VInAu2 (space group P4/mmm) by ML-r²SCAN => unscreened plasma energy (minimum over polarisation directions) 3.19 eV
Co2RhGa3 (space group P4/mmm) by ML-r²SCAN => unscreened plasma energy (minimum over polarisation directions) 3.47 eV
Y3Rh4Sn4 (space group Immm) by ML-r²SCAN => unscreened plasma energy (minimum over polarisation directions) 2.37 eV
MgTi4N2 (space group I4mm) by ML-r²SCAN => unscreened plasma energy (minimum over polarisation directions) 1.96 eV
La4Cr5Ge2 (space group P2/m) by ML-r²SCAN => unscreened plasma energy (minimum over polarisation directions) 1.26 eV
CoSr4Si5 (space group P4/mmm) by ML-r²SCAN => unscreened plasma energy (minimum over polarisation directions) 0.58 eV
Ta3TiGa2C2 (space group P3m1) by ML-r²SCAN => unscreened plasma energy (minimum over polarisation directions) 2.76 eV
Sc2Pd3Ga2 (space group C2/m) by ML-r²SCAN => unscreened plasma energy (minimum over polarisation directions) 2.97 eV